Values estimated by a neural network for possibly hypothetical materials:

We ran ML-r²SCAN on Ba5Sn4 (No. 12) and found that its reflectance (450 nm) is 45.0 %. We ran ML-r²SCAN on Pt4RhMn2 (No. 166) and found that its reflectance (450 nm) is 60.4 %. When CaY5Al3 (No. 62) is calculated with ML-r²SCAN, the reflectance (450 nm) is 49.0 %. We ran ML-r²SCAN on Zr6GaAu (No. 200) and found that its reflectance (450 nm) is 60.0 %. When LaErCu (No. 12) is calculated with ML-r²SCAN, the reflectance (450 nm) is 54.4 %. We ran ML-r²SCAN on Y6InGa5 (No. 194) and found that its reflectance (450 nm) is 58.4 %. When SrZn2CaAl (No. 107) is calculated with ML-r²SCAN, the reflectance (450 nm) is 54.2 %. We ran ML-r2SCAN+rVV10 on VNbSe4 (No. 12) and found that its reflectance (450 nm) is 31.5 %.